Estimated by a model fitted to DFT

| Crystal | Space group | Case | Method | Remark | Result |
|---|---|---|---|---|---|
| zinc-blende Si₀.₅Ge₀.₅ | - | Sn(Ge)–Fe(Si), ordered alloy | ML-estimated HSE06 hybrid DFT | shallow levels aren't counted | donor level (+1/0) above Ev 0.07 eV |
| SnO | P4/nmm | zirconium diffusing interstitially, tetragonal, +3 charge state | ML-r2SCAN meta-GGA | - | migration barrier 1.09 eV |
| hafnon (HfSiO₄) | - | Sb(Hf)–Mg(Hf) | ML-HSE06 hybrid DFT | shallow levels aren't counted | transition level (-3/-4) above Ev 7.2 eV |
| antiferrodistortive SrTiO₃ | - | Beᵢ–Sc(Ti) | ML-HSE06 hybrid DFT | - | pair binding energy for Fermi energy at mid-gap (energy released on pairing) 0 eV |
| ZnSe | F-43m | Ga migration by the interstitial mechanism, zinc-blende, charge +3 | surrogate HSE06 hybrid DFT | - | migration barrier 1.23 eV |
| 4H-SiC | - | Cuᵢ–P(Si) | ML-HSE06 hybrid DFT | shallow levels aren't counted | donor level (+1/0) above Ev 2.06 eV |
| cubic GaAs | - | Be(Ga)–As(Ga) | estimated HSE06 hybrid DFT | - | pair binding energy for As(Ga)× + Be(Ga)′ -> (As(Ga)-Be(Ga))′ (energy released on pairing) 0.07 eV |
| InGaZnO₄ | P2/m | Va(Zn)–Ca(Zn), ordered alloy | ML-predicted HSE06 hybrid DFT | shallow levels aren't counted | transition level (+1/-2) above Ev 1.25 eV |
| ZrO₂ | P4₂/nmc | cobalt diffusing interstitially, tetragonal, +2 charge state | surrogate HSE06 hybrid DFT | - | migration barrier 2.22 eV |
| monoclinic HfO2 | P21/c | S on O's site next to Y on Hf's site | surrogate HSE06 hybrid DFT | shallow levels aren't counted | double acceptor level (-1/-2) above Ev 5.67 eV |
| diamond-cubic Ge | Fd-3m | Bi on Ge's site next to interstitial vanadium (V, which isn't a vacancy) | surrogate HSE06 hybrid DFT | shallow levels aren't counted | double donor level (+2/+1) above Ev 0.35 eV |
| α-quartz SiO2 | P3221 | As on Si's site next to interstitial Na | ML-estimated HSE06 hybrid DFT | shallow levels aren't counted | transition level (0/-2) above Ev 7.19 eV |
| 2H-WS2 | P63/mmc | La on W's site next to O on S's site | estimated HSE06 hybrid DFT | - | pair binding energy for Fermi energy at mid-gap (energy released on pairing) 0.9 eV |
| α-Al2O3 | R-3c | interstitial F next to interstitial Na | ML-estimated HSE06 hybrid DFT | - | pair binding energy for Fᵢ′ + Naᵢ′ -> (Fᵢ-Naᵢ)′′ (energy released on pairing) 0.26 eV |
| cubic InP | F4̄3m | Se(P)–B(In) | ML-estimated HSE06 hybrid DFT | - | pair binding energy for B(In)× + Se(P)• -> (B(In)-Se(P))• (energy released on pairing) 0 eV |
| BAs | F-43m | Zr migration by the interstitial mechanism, zinc-blende, charge 0 | ML-estimated r2SCAN meta-GGA | - | migration barrier 2.58 eV |
| diamond cubic Si | Fd-3m | interstitial Fe next to interstitial N | ML-estimated HSE06 hybrid DFT | - | pair binding energy for Feᵢ× + Nᵢ× -> (Feᵢ-Nᵢ)× (energy released on pairing) 1.46 eV |
| cubic Y₂O₃ | Ia3̄ | Niᵢ–Clᵢ | estimated HSE06 hybrid DFT | shallow levels aren't counted | donor level (+1/0) above Ev 2.49 eV |
| cuprite (Cu₂O) | - | Si(Cu)–Cl(O) | ML-estimated HSE06 hybrid DFT | - | pair binding energy for Fermi energy at the conduction band edge (energy released on pairing) 0.09 eV |
| wurtzite AlN | P63mc | Ag on Al's site next to Lu on Al's site | ML-estimated HSE06 hybrid DFT | shallow levels aren't counted | double acceptor level (-1/-2) above Ev 2.25 eV |
| Si₃N₄ | P6₃/m | rhenium diffusing interstitially, β-phase, neutral | ML-r2SCAN meta-GGA | - | migration barrier 0.87 eV |
| beta-Ga2O3 | C2/m | interstitial Co next to interstitial Ni | ML-predicted HSE06 hybrid DFT | shallow levels aren't counted | triple donor level (+3/+2) below Ec 2.01 eV |
| wurtzite ZnO | P6₃mc | Oᵢ–N(O) | ML-HSE06 hybrid DFT | shallow levels aren't counted | donor level (+1/0) below Ec 1.24 eV |
| wurtzite GaN | P6₃mc | S(N)–P(Ga) | ML-HSE06 hybrid DFT | shallow levels aren't counted | transition level (+3/+1) above Ev 1.91 eV |
| Pt | Fm3̄m | diffusion of platinum-site beryllium via platinum vacancies, fcc | surrogate r2SCAN meta-GGA | - | migration barrier 0.78 eV |
| 2H-MoS₂ | - | Niᵢ–Fe(Mo) | surrogate HSE06 hybrid DFT | - | pair binding energy for neutral defects (energy released on pairing) 0.07 eV |
| MgO | Fm3̄m | diffusion of oxygen-site chlorine via oxygen vacancies, rock-salt, +3 charge state | ML-predicted r2SCAN meta-GGA | - | migration barrier 2.4 eV |
| HfZrO4 | Pc | Mn migration by the interstitial mechanism, ordered ferroelectric, charge +1 | ML-estimated r2SCAN meta-GGA | - | migration barrier 2.11 eV |
| rutile TiO2 | P42/mnm | Al on Ti's site next to interstitial Cu | ML-estimated HSE06 hybrid DFT | - | pair binding energy for Fermi energy at mid-gap (energy released on pairing) 0.41 eV |
| ZrSiO4 | I41/amd | Sr on Si's site next to a vacancy of Si | ML-estimated HSE06 hybrid DFT | - | pair binding energy for Sr(Si)′′ + Va(Si)× -> (Sr(Si)-Va(Si))′′ (energy released on pairing) 1.97 eV |
| CaF₂ | Fm3̄m | gold diffusing interstitially, fluorite-type, -1 charge state | ML-estimated HSE06 hybrid DFT | - | migration barrier 1.06 eV |
| zinc-blende GaP | F4̄3m | Clᵢ–Ta(Ga) | ML-HSE06 hybrid DFT | shallow levels aren't counted | donor level (+1/0) above Ev 1.17 eV |